# Approximate values from a learned model for materials that may not exist (not simulated directly)

According to ML-r²SCAN, ScAgOS [R3̄m] has a density of 5.4 g cm⁻³. At the ML-r²SCAN level, TiVCo [Imma] shows a reflectance at a wavelength of 633 nm of 62 %. According to ML-r2SCAN shifted to the HSE06 gap, LiLaAuAl [F4̄3m] has an estimated excess of the optical onset over the energy gap of 0.46 eV. At the ML-r²SCAN level, Ca₂HfZn₃Si₄ [P4̄m2] shows a daylight transmission at 10 nm thickness of 23 %.